# Estimates from a network trained on simulations for possibly hypothetical materials (not calculations)

According to ML-r²SCAN+rVV10, ML zirconium disulfide/molybdenum (110) has a unrelaxed work of separation of 2.50 J/m².
At the ML-r²SCAN+rVV10 level, monolayer TiS3 on Rh(100) shows a unrelaxed work of separation of 3.23 J/m².